Rough figures, taken from calculations and perturbed at random

## baddeleyite-type HfO2, Ti_Hf substitution next to an extra, interstitial H atom
approximate HSE06 results
pair binding energy at total charge -2: 0.17 eV

## orthorhombic Si2N2O, nearest-neighbour configuration of Al occupying one Si site and F occupying one O site
approximate HSE06 results
binding energy (positive if they attract) (Fermi level at mid-gap): 1.43 eV

## h-BN (P63/mmc), complex of the Be_B substitutional defect and the Mg_B substitutional defect at nearest-neighbour separation
approximate HSE06 results
remark: Be_B–Mg_B(+2) can rearrange into a lower defect
binding energy associated with Be_B(0) + Mg_B(+1) + h⁺ → Be_B–Mg_B(+2): 1.1 eV

## bixbyite Sc2O3, P interstitial, q = -1
approximate r2SCAN results
rate-limiting migration barrier (in all three dimensions): 1.23 eV

## SnO2, +4 state of Ge on interstitial sites, rutile
approximate HSE06 results
energy barrier for diffusion (excluding formation) (along [0 0 1]): 0.37 eV

## HfZrO4 (Pc), 1NN complex of the W_Hf substitutional defect with Al on the Zr sublattice, an ordered alloy
approximate HSE06 results
-1/-2 thermodynamic level (from VBM): 4 eV

## α-Al2O3, complex of C at an O site and a Cu atom at an interstitial site
approximate HSE06 results
remark: C_O–Cu_i(+5) can rearrange into a lower defect; C_O–Cu_i(+5) may not be converged; C_O–Cu_i(+4) may not be converged; the host may rearrange around C_O–Cu_i(+5); a level of C_O–Cu_i may be missing
transition level above valence band (+5/+4): 0.5 eV

## silicon, nearest-neighbour pair of a single F interstitial and the Te-on-Si substitution
approximate HSE06 results
pair binding energy (Te_Si(+1) + F_i(-1) → Te_Si–F_i(0)): 0.97 eV

## α-quartz SiO2, Ga_Si substitutional defect with one Hf atom in place of a host Si atom as its nearest neighbour
approximate HSE06 results
remark: Ga_Si–Hf_Si(-1) is lower with its parts further apart
binding energy (positive if they attract) (Fermi level at mid-gap): -0.32 eV

## wurtzite AlN (P63mc), C_N-V_N pair
approximate HSE06 results
thermodynamic +3/+2 level above the valence band: -0.53 eV

## diamond-cubic Ge (Fd-3m), one F atom in an interstitial position adjacent to an extra O atom between lattice sites
approximate HSE06 results
stabilization energy of the pair in F_i(+1) + O_i(0) → F_i–O_i(+1): 0.67 eV

## CdTe (F-43m), H migration by the interstitial mechanism, zinc-blende, charge +1
approximate r2SCAN results
kinetic barrier to long-range diffusion (in all three dimensions): 0.76 eV

## bixbyite Y2O3, F_O-V_O pair
approximate HSE06 results
pair binding energy for a Fermi level at mid-gap: -0.31 eV

## wurtzite GaN (P63mc), complex of the Sc-on-Ga substitution and Mn substituting for Ga at nearest-neighbour separation
approximate HSE06 results
transition level for 0/-1 relative to the VBM: 1.55 eV

## bixbyite In2O3, single W atom replacing In with substitutional Ga on the In site as its nearest neighbour
approximate HSE06 results
Fermi-level-dependent binding energy at the host's own trapped hole's level: 0.11 eV

## β-Si3N4, C on Si's site next to interstitial H
approximate HSE06 results
ε(+1/-1) above the valence band maximum: 2.7 eV